Q: What does ML-DFT-r2SCAN give for the largely disordered CrHf/amorphous HfO2 interface, with 2 interfacial O atoms per nm² (remark: a learned potential made the glass; this method failed a lab check)?
A: The effective work function is 3.56 eV.

Task: estimate the ML-DFT-r2SCAN result for the Ir3Ni/amorphous Al2O3 interface, with 7 interfacial O atoms per nm² (remark: a learned potential made the glass; this method failed a lab check).
Answer: effective work function 6.25 eV

Task: estimate the ML-DFT-r2SCAN result for RuY on amorphous HfO2 with 4.5 O/nm² between them (remark: a learned potential made the glass; this method failed a lab check).
Answer: effective work function 3.49 eV

Q: What does ML-DFT-r2SCAN give for the Mg3Be/amorphous SiO2 interface (remark: a learned potential made the glass; this method failed a lab check)?
A: The effective work function is 3.38 eV.

Task: estimate the ML-DFT-r2SCAN result for the Hf3Be/amorphous Al2O3 interface (remark: a learned potential made the glass; this method failed a lab check).
Answer: effective work function 3.66 eV

Task: estimate the ML-DFT-r2SCAN result for the Ni3Zn/amorphous Al2O3 interface (remark: a learned potential made the glass; this method failed a lab check).
Answer: effective work function 4.21 eV

Q: What does ML-DFT-r2SCAN give for Mo3Ge on amorphous ZrO2 (remark: a learned potential made the glass; this method failed a lab check)?
A: The effective work function is 4.12 eV.

Task: estimate the ML-DFT-r2SCAN result for the PtW/amorphous Al2O3 interface, with 7 interfacial O atoms per nm² (remark: a learned potential made the glass; this method failed a lab check).
Answer: effective work function 5.89 eV